Estimated by a model fitted to DFT

Within ML-predicted r2SCAN+rVV10, Fm-3m Co2MnSi(111) on Fm-3m Co(110) is found to have an ideal work of separation (W<sub>sep</sub>) of 5.05 J/m².

Within ML-predicted r2SCAN+rVV10, Pt (110) (Fm-3m) on top of AgCd<sub>2</sub>GaS<sub>4</sub> (100) (Pmn2<sub>1</sub>) (remark: this method failed a lab check: work of separation) is found to have an ideal work of separation (W<sub>sep</sub>) of 2.1 J/m².

P63/mmc Pt2B(10-10) on P63/mmc V2GaC(0001) was studied in ML-predicted r2SCAN+rVV10, where its ideal work of separation (W<sub>sep</sub>) equals 5.24 J/m².

Within ML-predicted r2SCAN+rVV10, Fm-3m Rh(111) on Pbam Ti9Se2(010) is found to have an ideal work of separation (W<sub>sep</sub>) of 3.92 J/m².

MnPt (001) (P4/mmm) on top of Os (0001) (P6<sub>3</sub>/mmc) was studied in ML-predicted r2SCAN+rVV10, where its ideal work of separation (W<sub>sep</sub>) equals 4.95 J/m².

CuAu (001) (P4/mmm) on top of Ni<sub>2</sub>B (110) (I4/mcm) was studied in ML-predicted r2SCAN+rVV10, where its ideal work of separation (W<sub>sep</sub>) equals 3.99 J/m².

RbCaF<sub>3</sub> (100) (Pm-3m) on top of NbRuSb (100) (F-43m) was studied in ML-predicted r2SCAN+rVV10, where its ideal work of separation (W<sub>sep</sub>) equals 0.85 J/m².

Within ML-predicted r2SCAN+rVV10, TaAs<sub>2</sub> (20-1) (C2/m) on top of BaO<sub>2</sub> (001) (I4/mmm) (remark: this method failed a lab check: work of separation) is found to have an ideal work of separation (W<sub>sep</sub>) of 0.61 J/m².